Estimated by a model fitted to DFT

According to estimated r2SCAN+rVV10, the Mo5Si3 (101)/SrO (100) interface (remark: this method failed a lab check: work of separation) has a work of separation of 1.31 J/m². At the estimated r2SCAN+rVV10 level, Pm-3m TiRu(100) on Fm-3m ZrO2(111) (remark: this method failed a lab check: work of separation) shows a work of separation of 2.67 J/m². According to estimated r2SCAN+rVV10, Fm-3m BaF2(111) on P-62m CaAgAs(0001) has a work of separation of 0.57 J/m². According to estimated r2SCAN+rVV10, the NiS (10-11)/Ca4As2O (001) interface (remark: this method failed a lab check: work of separation) has a work of separation of 1.61 J/m². At the estimated r2SCAN+rVV10 level, the TiSe2 (0001)/NaYS2 (0001) interface (remark: this method failed a lab check: work of separation) shows a work of separation of 0.33 J/m². At the estimated r2SCAN+rVV10 level, the Mg2PN3 (100)/Mg3Sb2 (10-11) interface shows a work of separation of 0.98 J/m². According to estimated r2SCAN+rVV10, a CuZn (110)/SrO-terminated SrTiO3 (001) stack (remark: this method failed a lab check: a work of adhesion's change between two substrates) has a work of separation of 0.82 J/m². At the estimated r2SCAN+rVV10 level, P3121 Te(10-10) on Fd-3m ZnRh2O4(110) shows a work of separation of 1.69 J/m². At the estimated r2SCAN+rVV10 level, a Co (0001)/B-terminated Ta2B (001) stack (remark: this method has passed no lab check, and failed one on pairs that react) shows a work of separation of 4.83 J/m². According to estimated r2SCAN+rVV10, the Ti3Se4 (10-10)/Co2FeAl (110) interface has a work of separation of 2.04 J/m². According to estimated r2SCAN+rVV10, the LaCuOS (001)/CaZn2As2 (10-11) interface has a work of separation of 1.41 J/m². According to estimated r2SCAN+rVV10, the NbP (103)/RbNdS2 (10-11) interface (remark: this method failed a lab check: work of separation) has a work of separation of 0.48 J/m². According to estimated r2SCAN+rVV10, the Ni3Si (110)/In2O3 (110) interface (remark: this method failed a lab check: work of separation) has a work of separation of 2.96 J/m². According to estimated r2SCAN+rVV10, the TiH2 (101)/Sr2Si (100) interface (remark: this method failed a lab check: work of separation) has a work of separation of 0.78 J/m². At the estimated r2SCAN+rVV10 level, the LaZn (110)/K2Se3 (100) interface (remark: this method failed a lab check: work of separation) shows a work of separation of 1.8 J/m². At the estimated r2SCAN+rVV10 level, I4/mcm CuAl2(110) on P63/mmc PdTe(10-11) shows a work of separation of 2 J/m². According to estimated r2SCAN+rVV10, the bcc W (110)/Zr3AlN (021) interface has a work of separation of 4.88 J/m². At the estimated r2SCAN+rVV10 level, the YbPd (110)/KMgF3 (100) interface (remark: this method failed a lab check: work of separation) shows a work of separation of 0.87 J/m². At the estimated r2SCAN+rVV10 level, I4/m Ta4N5(001) on C2/m NbAs2(20-1) shows a work of separation of 1.74 J/m². At the estimated r2SCAN+rVV10 level, the SnS2 (0001)/hexagonal MoS2 (0001) interface shows a work of separation of 0.27 J/m². According to estimated r2SCAN+rVV10, the Te2O5 (100)/GeSe (100) interface has a work of separation of 1.3 J/m². According to estimated r2SCAN+rVV10, a Ce (001)/CaSnO3 (001) stack (remark: this method failed a lab check: a work of adhesion's change between two substrates) has a work of separation of 3.62 J/m². At the estimated r2SCAN+rVV10 level, I4/m Nb4N5(100) on Cmcm YSi(001) shows a work of separation of 2.04 J/m². According to estimated r2SCAN+rVV10, P6/mmm TiB2(0001) on P42/mnm MgF2(101) (remark: this method failed a lab check: work of separation) has a work of separation of 1.55 J/m². At the estimated r2SCAN+rVV10 level, I4/mmm MoSi2(101) on Fm-3m HfC(100) shows a work of separation of 2.55 J/m². According to estimated r2SCAN+rVV10, TiAl(101) on Y-ended YB2(11−21) (aluminium diboride structure) (remark: this method has passed no lab check, and failed one on pairs that react) has a work of separation of 1.92 J/m². According to estimated r2SCAN+rVV10, the V2GaC (0001)/AlAs (110) interface (remark: this method failed a lab check: work of separation) has a work of separation of 2.89 J/m². According to estimated r2SCAN+rVV10, Cmcm Pd3Te2(110) on R-3m SrUO4(01-12) (remark: this method failed a lab check: work of separation) has a work of separation of 0.63 J/m². At the estimated r2SCAN+rVV10 level, P-3m1 TiTe2(0001) on Pm-3m RbCaF3(100) (remark: this method failed a lab check: work of separation) shows a work of separation of 0.22 J/m². According to estimated r2SCAN+rVV10, the monoclinic MoO2 (010)/Ta2C (0001) interface has a work of separation of 4.1 J/m². At the estimated r2SCAN+rVV10 level, the TlBr (110)/SiC (100) [F-43m] interface shows a work of separation of 1.27 J/m². At the estimated r2SCAN+rVV10 level, the KZnF3 (100)/RbO (011) interface shows a work of separation of 0.39 J/m².